Approximate values from a learned model for materials that may not exist (not simulated directly)

| Compound | Symmetry | Case | Theory | Remark | Result |
|---|---|---|---|---|---|
| Fm-3m KI(110) on Fd-3m Ge(100) | - | - | ML-r2SCAN+rVV10 with HSE06 band edges | - | band offset VBM(KI) − VBM(Ge) -2.79 eV |
| Ta8Si (001) surface | #139 | - | ML-r2SCAN meta-GGA | - | electron work function 4.13 eV |
| BaTa6O16 | Cm | - | ML-r2SCAN meta-GGA | - | formation energy -3.16 eV per atom |
| GaYAs2 | #122 | at 300 kelvin | ML-r2SCAN+rVV10 | - | lattice thermal conductivity κ_pure of isotopically pure material 1.75 W/(m K) |
| W4CrCo6B | #166 | - | ML-r2SCAN meta-GGA | - | plasma frequency ωp 2.26 eV |
| Sr4O3 | #166 | neutral vacant O site, O-rich chemical potentials | ML-r2SCAN+rVV10 | - | defect formation enthalpy ΔHf 6.84 eV |
| P6_3/mmc V2AlC(0001)/P2_1/c Sr2B2O5(001) stack | - | - | ML-r2SCAN+rVV10 with HSE06 band edges | this method failed a lab check | Ec − EF at the interface 1.24 eV |
| K3GeTe3 (010) surface | #15 | - | an ML model of the study of adsorption in HSE06 (starting from r2SCAN+rVV10's structures) | - | ΔE_ads(CO) at the HSE06 level -0.16 eV |
| β-Al0.75In0.5Ga0.75O3/β-Al1.5Ga0.5O3 on β-Al0.25Ga1.75O3(010) | - | - | an ML model of a dielectric-dependent hybrid + SOC | this method failed a lab check | band offset CBM(β-Al1.5Ga0.5O3) − CBM(β-Al0.75In0.5Ga0.75O3) 1.59 eV |
| β-Al0.5In0.25Ga1.25O3/β-Al1.25In0.5Ga0.25O3 interface, strained to β-Al0.25Ga1.75O3 (−201) | - | - | an ML model of a dielectric-dependent hybrid + SOC | this method failed a lab check | band offset VBM(β-Al0.5In0.25Ga1.25O3) − VBM(β-Al1.25In0.5Ga0.25O3) 0.04 eV |
| Ni2FeIr4Sn (122) surface | #59 | - | ML-r2SCAN meta-GGA | - | electron work function 4.96 eV |
| Cs4HgTeI2F6 | #1 | - | ML-r2SCAN meta-GGA | without LO-TO splitting | maximum zone-center phonon frequency (no LO-TO splitting) 456 1/cm |
| Ba3RuO6 | #12 | - | ML-r2SCAN meta-GGA | - | plasma frequency ωp 0.78 eV |
| SrMg5B2N6 | #125 | - | ML-r2SCAN+rVV10 | - | shear modulus of elasticity 45.2 GPa |
| Mg3Sb2As4 | #98 | - | ML-HSE06 hybrid DFT | - | estimated Eg 1.04 eV |
| amorphous Ge24As29Te47 | - | - | ML-r2SCAN with HSE06's shift | a learned potential made the glass; this method failed a lab check | estimated Tauc gap 0.63 eV |
| Cu | #194 | dilute Ni dopant | ML-r2SCAN meta-GGA | - | ΔH_sol (elemental solute reference) 0.13 eV |
| amorphous Ge20Si39Te41 | - | - | ML-r2SCAN meta-GGA | a learned potential made the glass | dielectric constant κ (static) 16.4 |
| NiNb2O6 | #11 | - | ML-r2SCAN+U+rVV10 | - | compression modulus 157 GPa |
| Sr3MoTe5 | #140 | - | ML-r2SCAN meta-GGA | - | estimated Eg 0.00 eV |
| Ca2ThSi8O20 | #97 | Nb substitutional on Th, under the most favorable growth conditions for the defect | ML-r2SCAN with HSE06 band edges | further charges may be stable | formation energy (EF = Eg/2) 2.59 eV |
| 1L phosphorene contacted by VSe2 | - | - | ML-r2SCAN+rVV10 with HSE06 band edges | this method failed a lab check | Ec − EF at the interface 1.17 eV |
| Sc2WCN2 | #160 | - | ML-r2SCAN meta-GGA | - | compression modulus 262 GPa |
| BaFe31 (211) surface | #225 | - | ML-r2SCAN meta-GGA | - | electron work function 3.57 eV |
| Nb3Ir on InAs(110) | - | - | ML-r2SCAN with HSE06 band edges | this method failed a lab check | Ec − EF at the interface -0.44 eV |
| BaZn15S16 | #186 | - | ML-HSE06 hybrid DFT | - | electronic dielectric constant 5.21 |
| amorphous Ba73Ge17Si10 oxide | - | - | ML-r2SCAN+rVV10 | a learned potential made the glass | E-modulus 44.0 GPa |
| LuOF | P21/c | F and O on each other's sites, charge: 0 | ML-r2SCAN meta-GGA | - | ΔE for site exchange of a nearby atom pair 0.79 eV |
| SrHf0.5Sn0.5O3/Sr0.5Pb0.5HfO3 interface, strained to YScO3 (001) | - | - | an ML model of a dielectric-dependent hybrid + SOC | this method failed a lab check | band offset CBM(Sr0.5Pb0.5HfO3) − CBM(SrHf0.5Sn0.5O3) -1.43 eV |
| Cr3TcBe (21-31) surface | #160 | - | ML-r2SCAN+D4 | - | electron work function 4.25 eV |
| RhAuGe2 | #166 | - | ML-r2SCAN meta-GGA | - | shear modulus of elasticity 39.5 GPa |
| Sb3S5 | #2 | - | ML-r2SCAN+rVV10 | - | estimated Eg 1.43 eV |